Task: estimate the ML-DFT-r2SCAN result for Ho3AcO12H12 (Cm, monoclinic) (remark: 4f levels left out).
Answer: estimated band gap 4.40 eV

Q: What does ML-r2SCAN+U give for Mn2Er2SrO7 (C2/m, monoclinic) (remark: 4f levels left out)?
A: The estimated band gap is 0.04 eV.

Q: What does ML-DFT-r2SCAN give for Zn3Au2Mg (Immm, orthorhombic)?
A: The estimated band gap is 0.00 eV.

Task: estimate the ML-DFT-r2SCAN result for MnCo2Si12Ni12Sb7Rh6 (P3m1, trigonal).
Answer: estimated band gap 0.00 eV

Q: What does ML-DFT-r2SCAN give for PtPdNi2 (P-6m2, hexagonal)?
A: The estimated band gap is 0.00 eV.

Task: estimate the ML-DFT-r2SCAN result for Co5N6 (Immm, orthorhombic).
Answer: estimated band gap 0.00 eV

Task: estimate the ML-DFT-r2SCAN result for Al4InPt3La2 (P-4m2, tetragonal).
Answer: estimated band gap 0.00 eV

Q: What does ML-r2SCAN+rVV10 give for Ba6La3Y3InTe13 (Pm-3m)?
A: The estimated band gap is 0.00 eV.

Q: What does ML-DFT-r2SCAN give for Mo3VSc2 (R-3m, rhombohedral)?
A: The estimated band gap is 0.00 eV.

Task: estimate the ML-DFT-r2SCAN result for Y2Sb2Ge (C2).
Answer: estimated band gap 0.00 eV

Q: What does ML-DFT-r2SCAN give for Mg2W3O8 (P213)?
A: The estimated band gap is 1.91 eV.

Task: estimate the ML-r2SCAN+rVV10 result for BaSr2In3Ge2H3C (P3m1).
Answer: estimated band gap 0.61 eV

Task: estimate the ML-DFT-r2SCAN result for PtRu2W (P4/mmm, tetragonal).
Answer: estimated band gap 0.00 eV

Q: What does ML-DFT-r2SCAN give for In3Pt4Tb6 (I4/mcm, tetragonal) (remark: 4f levels left out)?
A: The estimated band gap is 0.00 eV.

Task: estimate the ML-DFT-r2SCAN result for Ba5Ga (Cm, monoclinic).
Answer: estimated band gap 0.00 eV

Q: What does ML-DFT-r2SCAN give for ZrNi2Sr2S5 (C2/m, monoclinic)?
A: The estimated band gap is 0.00 eV.